Machine-learning estimates, not calculations

When I4/mmm In(101) on I4/m Ti4O5(101) is calculated with ML-r2SCAN+rVV10, the ideal work of separation (W_sep) is 2.25 J m⁻².